Estimates from a network trained on simulations for real and hypothetical materials.

Within ML-r2SCAN, a Mo2GaC(10-14) slab (#160) is found to have a work function φ of 4.14 eV.
Within ML-r2SCAN, the (100) surface of Ni2Co3Se8 (C2/m) is found to have a work function φ of 5.40 eV.
a PdTeSe2(112) slab (#47) was studied in ML-r2SCAN, where its work function φ equals 5.00 eV.
a Pt2TiGe(110) slab (#225) was studied in ML-r2SCAN, where its work function φ equals 4.53 eV.
Within ML-r²SCAN+rVV10, the (131) surface of Cr3Se (Cmcm) is found to have a work function φ of 4.12 eV.
The (10-11) surface of Mg3RhSn3 (P63/mmc) was studied in ML-r2SCAN, where its work function φ equals 3.92 eV.
a TiCo2Be(103) slab (#123) was studied in ML-r2SCAN, where its work function φ equals 4.27 eV.
Within ML-r2SCAN, a Mg2MnWN4(1-20) slab (#2) is found to have a work function φ of 3.35 eV.